The numbers that follow are not calculations or measurements: all are machine-learned estimates of what the specified method would give. Some random noise has been added.

For reference, the surrogate HSE06 pair stabilization energy (energy saved by combining two neutral defects into a neutral complex) for SiGe (F-43m) with a single Pt interstitial sitting right next to an extra Mn atom between lattice sites is 0.9 eV.
Surrogate r2SCAN predicts the separation energy per unit area (after relaxation, impurity kept on the side that minimizes the energy) for Co(0001) on Al-ended LiAlO2(101) (γ-LiAlO2 structure) with H at 12.0 atoms per nm² between them (remark: not checked against measurements) to be 0.5 J/m2.
The neutral complex binding energy for Sb substituting for Se adjacent to substitutional Zr on the Zn site in zinc-blende ZnSe, according to surrogate HSE06, is 2.90 eV.
Surrogate r2SCAN predicts the interface segregation energy for an interface between CuS2 (relaxed from COD 9000742) and Si(110) containing substitutional As (remark: an idealized interface) to be about -0.8 eV.
The surrogate r2SCAN+rVV10 prediction for the relaxed work of separation (impurity left on the energetically preferred surface) of the Ag(111)/W5Si3-type Mo5Si3(101) interface with 9.6 O atoms per square nanometre (remark: this method has passed no lab check, and failed one on pairs that react) is 1.0 J/m².
With exchange and correlation described by surrogate r2SCAN, the relaxed adhesion energy (work per area to split the interface, minimized over which surface keeps the impurity) for Ta(110) deposited over 11.4 atoms/nm² of B on ZrO2-ended cubic perovskite-type BaZrO3(001) (remark: not checked against measurements) is about 1.3 J/m2.
Result for a single vanadium interstitial at the Ge(001) face beneath a layer of CaSi (remark: an idealized interface), surrogate r2SCAN level, segregation energy (best interface site versus semiconductor bulk, negative values favour pile-up): -2.5 eV.
Note on the Cr interstitial at the buried interface of Mo2B (relaxed from COD 1511240)-covered Si(001) (remark: an idealized interface): segregation energy (final minus initial energy as the dopant leaves the semiconductor interior for the best interface site) with surrogate r2SCAN is about -2.15 eV.
In the case of bixbyite Y2O3 containing a vacancy left by a missing O atom and Au on the Y sublattice as nearest neighbours, the pairing energy (isolated neutral defects minus neutral pair, positive if bound) from surrogate HSE06 is 6.34 eV.
